These notes report only estimates from a machine-learned model of what the named methods would give, not calculations or measurements. Some random noise has been added.

Evaluating the best-site segregation energy (interface minus semiconductor interior) for an interstitial Ag atom sitting between the FeB4 film and the Si(110) surface (remark: an idealized interface) with estimated r2SCAN gives about -1.7 eV.
Here the interface segregation energy for a single Co interstitial at the buried interface of V3Sn-covered Si(111) (remark: an idealized interface) is given by estimated r2SCAN as -2.2 eV.
We report the estimated r2SCAN interfacial segregation energy for one Sb atom in place of a host Si atom in the interfacial region of Cr3Ge/SiGe(001) (remark: an idealized interface) as -1.4 eV.
Estimated energy of segregation (dopant at the optimal interface site minus dopant in the semiconductor) for B substituting for Si at the interface between amorphous Al0.7Ca0.3O1.35 and SiGe3(001) (remark: an idealized interface; a learned potential made the glass) (estimated r2SCAN): about -0.2 eV.
Next is a single Ga atom replacing Si at the interface that Si(111) forms with Mo (remark: an idealized interface), where estimated r2SCAN puts the segregation energy (dopant energy at the best interface site minus that inside the semiconductor) at about -0.7 eV.
The solute segregation energy (energy with the dopant at its preferred interface site less that with it in the semiconductor) that estimated r2SCAN assigns to a single Zr interstitial at the interface that Si(111) forms with Ta2AlC (remark: an idealized interface) is -2.1 eV.
In the estimated r2SCAN description of substitutional Sn on the Si site at the boundary between SiGe(001) and a film of Rh (remark: an idealized interface), the segregation energy per dopant atom is -0.2 eV.
Density functional theory with estimated r2SCAN puts the interfacial dopant segregation energy for interstitial Cu at the boundary between Si(111) and a film of Ni5Ga3 (remark: an idealized interface) at -1.4 eV.
As for one vanadium atom in an interstitial position at the Si(001) face beneath a layer of ScB12 (remark: an idealized interface), the interface segregation energy (referenced to the dopant inside the semiconductor, negative if the best interface site attracts it) with estimated r2SCAN comes out at -3.2 eV.
According to estimated r2SCAN, the solute segregation energy (energy with the dopant at its preferred interface site less that with it in the semiconductor) for the amorphous Ga0.9Al0.1O1.5/Si(001) heterointerface hosting the C_i defect (remark: an idealized interface; a learned potential made the glass) equals -0.6 eV.
Question: For a single Ag interstitial sitting between the CoSi2 film and the Si(111) surface (remark: an idealized interface), what is the interface segregation energy in estimated r2SCAN? Answer: -0.6 eV.
According to estimated r2SCAN, the segregation energy (dopant energy at the best interface site minus that inside the semiconductor) for the Se_Si substitutional defect at the plane of contact between amorphous HfO1.22N0.52 and SiGe(001) (remark: an idealized interface; a learned potential made the glass) equals about -1.5 eV.
Estimated r2SCAN dopant segregation energy for the Ge_Si substitutional defect at the interface of TiOs on Si(111) (remark: an idealized interface): about 0.1 eV.
The estimated r2SCAN result for the bulk-to-interface transfer energy (dopant energy at the best interface site minus that in the semiconductor) of the IrO2/Si(110) heterointerface hosting one Pd atom in an interstitial position (remark: an idealized interface) is -0.9 eV.
Note that the estimated r2SCAN dopant segregation energy for Te substituting for Ge at the interface of Ti3Ir on Ge(111) (remark: an idealized interface) is -2.0 eV.
Density functional theory with estimated r2SCAN puts the energy of segregation (dopant at the optimal interface site minus dopant in the semiconductor) for Bi on a host lattice site at the interface of Lu on SiGe(001) (remark: an idealized interface) at -1.1 eV.
